Neither calculated nor measured, every value below is a machine-learned model's estimate of what the named method would find. Some random noise has been added.

ML-estimated HSE06 predicts the neutral-state binding energy for the O vacancy adjacent to the Sr-on-Mg substitution in MgO (Fm-3m) to be 0.2 eV.
Density functional theory with ML-estimated r2SCAN+rVV10 puts the relaxed work of separation for the K(110)/TaN(110) (rock salt structure) boundary decorated with 1.1e15 B atoms per square centimetre (remark: this method has passed no lab check, and failed one on pairs that react) at 1.6 J/m2.
For the B interstitial at the interface of LaIr2 (relaxed from COD 2310884) on Si(110) (remark: an idealized interface), the ML-estimated r2SCAN interfacial segregation energy is about -3.8 eV.
ML-estimated HSE06 predicts the interstitial-to-cluster binding energy for the defect in Ge made by adding an interstitial Na atom to a monovacancy with one Se substituted in its first shell (remark: all defects neutral) to be 1.8 eV.
Within ML-estimated HSE06, the cluster binding energy (isolated neutral vacancy and dopants minus the neutral cluster) for the vacancy-centred B3ZnV cluster in germanium comes to about 1.0 eV.
Evaluating the work of adhesion (energy per area to part the interface into relaxed surfaces, leaving the impurity where the energy is lower) for the Pb(111)/CrB-type NbB(010) stack with a sheet density of 8.8e14 C atoms per cm² between the layers (remark: not checked against measurements) with ML-estimated r2SCAN gives 0.48 J/m2.
Note that the ML-estimated HSE06 association energy (energy released on pairing, with all species neutral) for the 1NN complex of Si on the Se sublattice with Bi occupying one Se site in zinc-blende ZnSe is 1.2 eV.
The ML-estimated r2SCAN prediction for the film-substrate work of separation (including relaxation, with the impurity remaining on the surface where it is more stable) of the CuAu(101)/C49-type TiSi2(010) stack with 8.8e14 atoms/cm² of H between the layers (remark: not checked against measurements) is about 1.4 J/m2.
If you need the neutral-state binding energy for Re occupying one Zr site next to an extra Al atom between lattice sites in monoclinic ZrO2, ML-estimated HSE06 gives 4.1 eV.
Going by ML-estimated r2SCAN, the segregation energy (final minus initial energy as the dopant leaves the semiconductor interior for the best interface site) for an extra Zn atom between lattice sites placed at the Sr5Ge3-on-Si(110) interface (remark: an idealized interface) should be -2.4 eV.
Within the ML-estimated r2SCAN+rVV10 approximation, the relaxed interfacial work of separation for Al(111) bonded to Ti-ended Mn5Si3-type Ti5Si3(0001) with a sheet density of 8.4e14 F atoms per cm² in between (remark: this method has passed no lab check, and failed one on pairs that react) takes the value about 0.91 J/m².
For the 1NN complex of Au occupying one Si site with substitutional Ta on the Si site in silicon (remark: all defects neutral), the ML-estimated HSE06 pairwise binding energy is about 1.5 eV.
We consider Zn occupying one In site adjacent to F occupying one P site in zinc-blende InP, for which the ML-estimated HSE06 pair stabilization energy (energy saved by combining two neutral defects into a neutral complex) is 1.77 eV.
